Learned estimates of DFT results for real and hypothetical materials.

formula	symmetry	theory	B$_0$ [GPa]
ScNbO$_4$ (scandium niobium oxide)	#14	ML-r2SCAN+rVV10	206
ordered In$_{0.375}$Ga$_{0.625}$	#65	ML-r²SCAN	49
AlRhBe4	Pmma	ML-r2SCAN+rVV10	156
MnAu3Zn4	I4/mmm	ML-r²SCAN	125
Li$_2$Fe$_5$Co$_5$S$_{16}$ (lithium iron cobalt sulfide)	#216	ML-GGA-PBEsol	107
Y-Ni-Ag compound Y$_2$NiAg$_2$	#139	ML-r²SCAN	82
Zr$_2$NiIrSb$_2$ (zirconium nickel iridium antimonide)	#122	ML-r²SCAN	144
Mg11Ti4O16	C2	ML-r2SCAN+U	167